Rough figures, taken from calculations and perturbed at random

1. alpha-quartz GeO2, Y-Al pair (Y_Ge–Al_Ge): approximate hybrid DFT (HSE06) (remark: Al_Ge–Y_Ge can rearrange into a lower defect; Y_Ge can rearrange into a lower defect) complex binding energy for neutral pair from neutral constituents (positive if bound) 1.67 eV
2. quartz (SiO2) (space group P3221), Zr-Al pair (Zr_Si–Al_Si): approximate hybrid DFT (HSE06) complex binding energy for neutral pair from neutral constituents (positive if bound) 0.18 eV
3. monoclinic InGaZnO4 (space group P2/m), F-Al pair (F_i–Al_Zn), long-range-ordered alloy: approximate hybrid DFT (HSE06) (remark: F_i can rearrange into a lower defect) complex binding energy for Fermi level at the conduction band minimum (positive if bound) 0.78 eV
4. monoclinic ordered Hf0.5Zr0.5O2 (space group Pc), Sr-Ga pair (Sr_Hf–Ga_Hf), long-range-ordered alloy: approximate hybrid DFT (HSE06) (remark: the host may rearrange around Ga_Hf–Sr_Hf(0)) complex binding energy for neutral pair from neutral constituents (positive if bound) 1.16 eV
5. GaN, Mn-Cd pair (Mn_Ga–Cd_Ga): approximate hybrid DFT (HSE06) complex binding energy for Cd_Ga^-1 + Mn_Ga^0 -> (Cd_Ga–Mn_Ga)^-1 (positive if bound) 0.46 eV
6. diamond (C), Sn-Si pair (Sn_C–Si_C): approximate hybrid DFT (HSE06) complex binding energy for Si_C^0 + Sn_C^0 + h⁺ -> (Si_C–Sn_C)^+1 (positive if bound) -1.95 eV
7. MgO (space group Fm-3m), vacancy of Mg next to interstitial H: approximate hybrid DFT (HSE06) complex binding energy for v_Mg^-1 + H_i^+1 -> (v_Mg–H_i)^0 (positive if bound) 1.84 eV
8. 4H-SiC (space group P63mc), H-Sc pair (H_i–Sc_Si): approximate hybrid DFT (HSE06) complex binding energy for Sc_Si^-1 + H_i^-1 -> (Sc_Si–H_i)^-2 (positive if bound) 0.4 eV